Compound, Space group, Theory, Remark, Result
triclinic strontium lead copper fluoride (Sr₈PbCu₇F₃₂), P1, ML-r2SCAN+U, -, G-modulus 26.9 GPa
orthorhombic rubidium praseodymium chloride (Rb₂PrCl₅), Pnma, ML-r2SCAN+rVV10, -, electron band mass 3.1 m₀
tetragonal ditantalum boride (001) covered by rhombohedral antimony telluride (0001), -, ML-r2SCAN+rVV10, this method failed a lab check, ideal work of separation 2.39 J m-2
amorphous Ge12Si27S39Te22, -, ML-r2SCAN+D3, a learned potential made the glass, estimated band gap excluding tail states 1.86 eV